Output of a DFT surrogate (not simulated directly):

triclinic AlSb2PO9 [#2] was studied in ML-r2SCAN meta-GGA, where its high-frequency relative permittivity equals 3.36.

Within ML-r2SCAN and r2SCAN+rVV10, tetragonal lanthanum oxide iodide [#129] is found to have a high-frequency relative permittivity of 4.55.

LaCd3(CN2)2F5 [Cm] was studied in ML-r2SCAN meta-GGA, where its electronic dielectric permittivity ε_el (r2SCAN meta-GGA) equals 3.41.

Within ML-r2SCAN+U and HSE06, Ca6TiIrO11 [R-3c] is found to have a high-frequency relative permittivity of 4.42.

Within ML-r2SCAN+U and HSE06, orthorhombic ScLa4LiO8 [#65] is found to have a high-frequency relative permittivity of 4.18.

Within ML-r2SCAN+U and HSE06, monoclinic CaWP2O8 [#12] is found to have a high-frequency relative permittivity of 3.09.

triclinic Hf2Bi2Sb4Pb3SeO19 [#2] was studied in ML-HSE06 hybrid DFT, where its high-frequency relative permittivity equals 4.98.

Within ML-HSE06 hybrid DFT, TcBTeO8 [P2] is found to have a high-frequency relative permittivity of 3.48.

monoclinic PdGeSe3 [#12] was studied in ML-HSE06 hybrid DFT, where its high-frequency relative permittivity equals 8.0.

rhombohedral lanthanum orthoborate [#167] was studied in ML-HSE06, on the structure from r2SCANh, where its ε_∞ (HSE06) equals 3.30.

tavorite-type lithium cobalt fluorosulfate was studied in ML-HSE06 hybrid DFT, where its high-frequency relative permittivity equals 2.51.

Within ML-r2SCAN and HSE06, Ra3Y2MoO9 [P-3m1] is found to have a high-frequency relative permittivity of 4.32.